A fitted model's guesses for possibly hypothetical materials (not calculations)

Compound; Symmetry; Theory; Static permittivity
MgSc₂O₄; No. 227; ML-DFT (r2SCAN); 13.9
NbO(AsO₄); No. 85; ML-DFT (r2SCAN); 13.7
Li₃MoN₃; No. 9; ML-DFT (r2SCAN); 11.5
LiCrFe₂Ni₂O₆; No. 5; ML-r2SCAN+U, with HSE06's ε∞; 14.1